monolayer SnO on W(100) was studied in ML-r2SCAN+rVV10 with HSE06 band edges (remark: this method failed a lab check), where its φBn equals 2.01 eV. Within ML-r2SCAN+rVV10 with HSE06 band edges, monolayer MoS2 on Re(0001) (remark: this method failed a lab check) is found to have a φBn of 0.60 eV. Within ML-r2SCAN+rVV10 with HSE06 band edges, the VSe2–monolayer BiOBr interface (remark: this method failed a lab check) is found to have a φBn of 0.34 eV. Within ML-r2SCAN+rVV10 with HSE06 band edges, the Rh(100)–monolayer SnS interface (remark: this method failed a lab check) is found to have a φBn of 0.62 eV. Within ML-r2SCAN+rVV10 with HSE06 band edges, the Ti(10-11)–monolayer α-In2Se3 (octahedral In down) interface (remark: this method failed a lab check) is found to have a φBn of 0.14 eV. Within ML-r2SCAN+rVV10 with HSE06 band edges, the Cd(0001)–monolayer Bi2Te3 interface (remark: this method failed a lab check) is found to have a φBn of -0.80 eV. monolayer MoSSe (Se side down) on V(110) was studied in ML-r2SCAN+rVV10 with HSE06 band edges (remark: this method failed a lab check), where its φBn equals 0.97 eV. the ZrC(100)–monolayer Bi2Se3 interface was studied in ML-r2SCAN+rVV10 with HSE06 band edges (remark: this method failed a lab check), where its φBn equals -0.85 eV. monolayer SnS2 on TiN(100) was studied in ML-r2SCAN+rVV10 with HSE06 band edges (remark: this method failed a lab check), where its φBn equals 0.13 eV. Within ML-r2SCAN+rVV10 with HSE06 band edges, the Fe(110)–monolayer antimonene interface (remark: this method failed a lab check) is found to have a φBn of 0.81 eV. the RhTe2–monolayer WS2 interface was studied in ML-r2SCAN+rVV10 with HSE06 band edges (remark: this method failed a lab check), where its φBn equals 1.12 eV. Within ML-r2SCAN+rVV10 with HSE06 band edges, the HfSiS–monolayer WSSe (S side down) interface (remark: this method failed a lab check) is found to have a φBn of 0.79 eV. monolayer InSe on TaN(110) was studied in ML-r2SCAN+rVV10 with HSE06 band edges (remark: this method failed a lab check), where its φBn equals 0.99 eV. Within ML-r2SCAN+rVV10 with HSE06 band edges, the W(100)–monolayer BiOI interface (remark: this method failed a lab check) is found to have a φBn of -0.70 eV. the Ca2N–monolayer GaTe interface was studied in ML-r2SCAN+rVV10 with HSE06 band edges (remark: this method failed a lab check), where its φBn equals 0.48 eV. Within ML-r2SCAN+rVV10 with HSE06 band edges, the graphite–monolayer MoSSe (Se side down) interface (remark: this method failed a lab check) is found to have a φBn of 0.88 eV. the CuZn(110)–monolayer SnO interface was studied in ML-r2SCAN+rVV10 with HSE06 band edges (remark: this method failed a lab check), where its φBn equals 1.44 eV. Within ML-r2SCAN+rVV10 with HSE06 band edges, the Ir(100)–monolayer PdS2 interface (remark: this method failed a lab check) is found to have a φBn of 0.75 eV. Within ML-r2SCAN+rVV10 with HSE06 band edges, the Al(100)–monolayer phosphorene interface (remark: this method failed a lab check) is found to have a φBn of 0.45 eV. the Ga(010)–monolayer MoTe2 interface was studied in ML-r2SCAN+rVV10 with HSE06 band edges (remark: this method failed a lab check), where its φBn equals 0.55 eV. the TiN(100)–monolayer GaSe interface was studied in ML-r2SCAN+rVV10 with HSE06 band edges (remark: this method failed a lab check), where its φBn equals 0.26 eV. Within ML-r2SCAN+rVV10 with HSE06 band edges, the graphite–monolayer SnSe2 interface (remark: this method failed a lab check) is found to have a φBn of 0.19 eV. Within ML-r2SCAN+rVV10 with HSE06 band edges, the Cd(10-10)–monolayer MoSSe (Se side down) interface (remark: this method failed a lab check) is found to have a φBn of 0.68 eV. Within ML-r2SCAN+rVV10 with HSE06 band edges, the Nb2CS2–monolayer SnO interface (remark: this method failed a lab check) is found to have a φBn of 3.14 eV. Within ML-r2SCAN+rVV10 with HSE06 band edges, the Au(111)–monolayer SnSe interface (remark: this method failed a lab check) is found to have a φBn of 1.02 eV. the Tl(0001)–monolayer MoS2 interface was studied in ML-r2SCAN+rVV10 with HSE06 band edges (remark: this method failed a lab check), where its φBn equals 0.22 eV. monolayer phosphorene on 1T-TaS2 was studied in ML-r2SCAN+rVV10 with HSE06 band edges (remark: this method failed a lab check), where its φBn equals 1.18 eV. Within ML-r2SCAN+rVV10 with HSE06 band edges, the Nb(110)–monolayer WSi2N4 interface (remark: this method failed a lab check) is found to have a φBn of 0.53 eV. the Ru(11-20)–monolayer BiOCl interface was studied in ML-r2SCAN+rVV10 with HSE06 band edges (remark: this method failed a lab check), where its φBn equals -0.35 eV. the NiTe2–monolayer InSe interface was studied in ML-r2SCAN+rVV10 with HSE06 band edges (remark: this method failed a lab check), where its φBn equals 0.55 eV. monolayer GaTe on Zr(0001) was studied in ML-r2SCAN+rVV10 with HSE06 band edges (remark: this method failed a lab check), where its φBn equals 0.78 eV. Within ML-r2SCAN+rVV10 with HSE06 band edges, the Ta(111)–monolayer PdSe2 interface (remark: this method failed a lab check) is found to have a φBn of 1.33 eV.